Machine-learning estimates, not calculations

According to surrogate r2SCAN+rVV10, rock salt-type SrO(001) covered by Ga(010) (remark: this method failed a lab check: a work of adhesion's change between two substrates) has a W_sep of 0.81 J/m2. At the surrogate r2SCAN+rVV10 level, the RhSi(110) [P213]/InP(110) [F-43m] interface (remark: this method failed a lab check: work of separation) shows a W_sep of 1.43 J/m2.